Machine-learning estimates for possibly hypothetical materials (not calculations):

Hf3Rh5 on CdTe(001)
functional: ML-DFT-r2SCAN
interface energy: 0.9 J/m²

Ir on ZnO(0001)
functional: ML-DFT-r2SCAN
interface energy: 2.4 J/m²

HfPd3 on AlSb(110)
functional: ML-DFT-r2SCAN
interface energy: 0.7 J/m²

Ti5Sn3 on AlGaN2(000-1)
functional: ML-DFT-r2SCAN
interface energy: -0.2 J/m²

Ni3B on Ga2AsP(110)
functional: ML-DFT-r2SCAN
interface energy: 0.9 J/m²

Yb3Si5 on 3C-SiC(110)
functional: ML-DFT-r2SCAN
interface energy: 2.3 J/m²

LaTe on 4H-SiC(000-1)
functional: ML-DFT-r2SCAN
interface energy: 1.9 J/m²

AuGa2 on β-Ga2O3(001)
functional: ML-DFT-r2SCAN
interface energy: 1.1 J/m²

Mo3Si on 4H-SiC(000-1)
functional: ML-DFT-r2SCAN
interface energy: 2.2 J/m²

Ni2In3 on GaP(001)
functional: ML-DFT-r2SCAN
interface energy: 1.0 J/m²

Sc3CoC4 on InP(100)
functional: ML-DFT-r2SCAN
interface energy: -0.4 J/m²

CrSi on Si(111), with interfacial Zr
functional: ML-DFT-r2SCAN
interface energy: 0.7 J/m²

Mg2Au on BAs(001)
functional: ML-DFT-r2SCAN
interface energy: 0.5 J/m²

Cd on GaN(000-1)
functional: ML-DFT-r2SCAN
interface energy: 1.2 J/m²

Ca5Si3 on ZnO(0001)
functional: ML-DFT-r2SCAN
interface energy: -2.7 J/m²

LuB2 on In2AsP(001)
functional: ML-DFT-r2SCAN
interface energy: 0.6 J/m²